Crystal  Functional  Remark  Result
Fm-3m NaCl(110) on P4/nmm SnO(001)  ML-r2SCAN+rVV10 with HSE06 band edges  -  E$_v$(NaCl) - E$_v$(SnO) -3.39 eV
Ga$_2$O$_3$(01$\bar{1}$2) [R$\bar{3}$c]/AlWO$_4$(20$\bar{1}$) [C2/m] heterojunction  ML-r2SCAN+rVV10 with HSE06 band edges  -  E$_v$(Ga$_2$O$_3$) - E$_v$(AlWO$_4$) -1.35 eV
ZnAl$_2$O$_4$(110) [Fd$\bar{3}$m]/Zn$_2$SnO$_4$(010) [Imma] [spinel (110)] heterojunction  ML-r2SCAN+rVV10 with HSE06 band edges  -  E$_v$(ZnAl$_2$O$_4$) - E$_v$(Zn$_2$SnO$_4$) -0.63 eV
LaGaO$_3$(001) [Pnma]/IrP$_3$(110) [Im$\bar{3}$] heterojunction, coincidence cell 2  ML-r2SCAN+rVV10 with HSE06 band edges  -  E$_v$(LaGaO$_3$) - E$_v$(IrP$_3$) -3.87 eV
CuAlSe$_2$(101) [I$\bar{4}$2d]/CuGaTe$_2$(110) [I$\bar{4}$2d] heterojunction  ML-r2SCAN+rVV10 with HSE06 band edges  -  E$_v$(CuAlSe$_2$) - E$_v$(CuGaTe$_2$) -0.70 eV
Gd$_2$Ti$_2$O$_7$(100) [Fd$\bar{3}$m]/CaHBr(001) [P4/nmm] heterojunction  ML-r2SCAN+rVV10 with HSE06 band edges  4f levels left out  E$_v$(Gd$_2$Ti$_2$O$_7$) - E$_v$(CaHBr) -0.13 eV
PtAs$_2$(100) [Pa$\bar{3}$]/BeTe(110) [F$\bar{4}$3m] heterojunction  ML-r2SCAN+rVV10 with HSE06 band edges  -  E$_v$(PtAs$_2$) - E$_v$(BeTe) 0.24 eV
BaSnO$_3$(100) [Pm$\bar{3}$m]/HfZrO$_4$(101) [P$\bar{1}$] [baddeleyite (-101)] heterojunction  ML-r2SCAN+rVV10 with HSE06 band edges  -  E$_v$(BaSnO$_3$) - E$_v$(HfZrO$_4$) -0.07 eV
Imma SiB3(010) on Pmc21 AlInN2(010) [wurtzite (10-10)], fit 2  ML-r2SCAN+rVV10 with HSE06 band edges  -  E$_v$(SiB$_3$) - E$_v$(AlInN$_2$) 0.98 eV
BaF$_2$(111) [Fm$\bar{3}$m]/InGaO$_3$(0001) [P6$_3$/mmc] heterojunction, coincidence cell 2  ML-r2SCAN+rVV10 with HSE06 band edges  -  E$_v$(BaF$_2$) - E$_v$(InGaO$_3$) -2.18 eV
La$_2$O$_3$(0001) [P$\bar{3}$m1]/Ag$_3$PSe$_4$(010) [Pmn2$_1$] heterojunction  ML-r2SCAN+rVV10 with HSE06 band edges  -  E$_v$(La$_2$O$_3$) - E$_v$(Ag$_3$PSe$_4$) -1.22 eV
Cs$_2$HgO$_2$(001) [I4/mmm]/CaSnO$_3$(010) [Pnma] heterojunction  ML-r2SCAN+rVV10 with HSE06 band edges  -  E$_v$(Cs$_2$HgO$_2$) - E$_v$(CaSnO$_3$) -0.23 eV
MnS(100) [Fm$\bar{3}$m]/AlGaN$_2$(010) [Pmc2$_1$] [wurtzite (10-10)] heterojunction  ML-r2SCAN+rVV10 with HSE06 band edges  -  E$_v$(MnS) - E$_v$(AlGaN$_2$) 1.31 eV
Fm-3m SrO(100) on I-42d AgAlS2(110)  ML-r2SCAN+rVV10 with HSE06 band edges  -  E$_v$(SrO) - E$_v$(AgAlS$_2$) -0.35 eV
CaSnO$_3$(010) [Pnma]/RbAu(110) [Pm$\bar{3}$m] heterojunction  ML-r2SCAN+rVV10 with HSE06 band edges  -  E$_v$(CaSnO$_3$) - E$_v$(RbAu) -2.89 eV
La$_2$Si$_2$O$_7$(001) [P2$_1$/c]/4H SiC(0001)A heterojunction  ML-r2SCAN+rVV10 with HSE06 band edges  -  E$_v$(La$_2$Si$_2$O$_7$) - E$_v$(SiC) -2.28 eV
MgBr$_2$(0001) [P$\bar{3}$m1]/MgSc$_2$S$_4$(100) [Fd$\bar{3}$m] heterojunction  ML-r2SCAN+rVV10 with HSE06 band edges  -  E$_v$(MgBr$_2$) - E$_v$(MgSc$_2$S$_4$) -0.69 eV
Ag$_2$O$_3$(010) [Fdd2]/SnO$_2$(110) [P4$_2$/mnm] heterojunction, coincidence cell 2  ML-r2SCAN+rVV10 with HSE06 band edges  -  E$_v$(Ag$_2$O$_3$) - E$_v$(SnO$_2$) 0.66 eV
Fm-3m RbH(110) on I4/mmm Ca4As2O(001)  ML-r2SCAN+rVV10 with HSE06 band edges  -  E$_v$(RbH) - E$_v$(Ca$_4$As$_2$O) -2.27 eV
BaTe(100) [Fm$\bar{3}$m]/BaSnO$_3$(110) [Pm$\bar{3}$m] heterojunction  ML-r2SCAN+rVV10 with HSE06 band edges  -  E$_v$(BaTe) - E$_v$(BaSnO$_3$) 2.54 eV
BaTiO$_3$(11$\bar{2}$0) [R3m]/AgIn$_5$Se$_8$(001) [P$\bar{4}$2m] heterojunction  ML-r2SCAN+rVV10 with HSE06 band edges  -  E$_v$(BaTiO$_3$) - E$_v$(AgIn$_5$Se$_8$) -1.31 eV
TiO$_2$(101) [P4$_2$/mnm]/SiO$_2$(10$\bar{1}$0) [P3$_2$21] heterojunction  ML-r2SCAN+rVV10 with HSE06 band edges  -  E$_v$(TiO$_2$) - E$_v$(SiO$_2$) 1.62 eV
Nb$_2$O$_5$(100) [C2/c]/ZnO(10$\bar{1}$0) [P6$_3$mc] heterojunction  ML-r2SCAN+rVV10 with HSE06 band edges  -  E$_v$(Nb$_2$O$_5$) - E$_v$(ZnO) -0.98 eV
BiOBr(001) [P4/nmm]/InGa$_3$N$_4$(010) [Cm] [wurtzite (11-20)] heterojunction  ML-r2SCAN+rVV10 with HSE06 band edges  -  E$_v$(BiOBr) - E$_v$(InGa$_3$N$_4$) -2.14 eV
Fddd RuAl2(001) on P-3m1 TiS2(0001)  ML-r2SCAN+rVV10 with HSE06 band edges  -  E$_v$(RuAl$_2$) - E$_v$(TiS$_2$) 0.45 eV
KPrTe$_2$(10$\bar{1}$4) [R$\bar{3}$m]/Rb$_2$P$_3$(111) [Fmmm] heterojunction  ML-r2SCAN+rVV10 with HSE06 band edges  4f levels left out  E$_v$(KPrTe$_2$) - E$_v$(Rb$_2$P$_3$) -0.62 eV
R-3m Sb2Te3(0001) on P4/nmm LaOBr(001), fit 2  ML-r2SCAN+rVV10 with HSE06 band edges  -  E$_v$(Sb$_2$Te$_3$) - E$_v$(LaOBr) 3.02 eV
Pna21 BiInO3(100) on R-3m TlSbTe2(10-11)  ML-r2SCAN+rVV10 with HSE06 band edges  -  E$_v$(BiInO$_3$) - E$_v$(TlSbTe$_2$) -2.45 eV
P42/mnm FeGa3(001) on Fm-3m CaSe(100)  ML-r2SCAN+rVV10 with HSE06 band edges  -  E$_v$(FeGa$_3$) - E$_v$(CaSe) 1.38 eV
HfO$_2$(100) [Pca2$_1$]/Sr$_3$P$_2$O$_8$(01$\bar{1}$2) [R$\bar{3}$m] heterojunction  ML-r2SCAN+rVV10 with HSE06 band edges  -  E$_v$(HfO$_2$) - E$_v$(Sr$_3$P$_2$O$_8$) 0.02 eV
Pnnm RuP2(001) on Imm2 SrSi6N8(010)  ML-r2SCAN+rVV10 with HSE06 band edges  -  E$_v$(RuP$_2$) - E$_v$(SrSi$_6$N$_8$) 1.48 eV
P213 RuSi(100) on P63/mmc MoSe2(0001)  ML-r2SCAN+rVV10 with HSE06 band edges  -  E$_v$(RuSi) - E$_v$(MoSe$_2$) 0.52 eV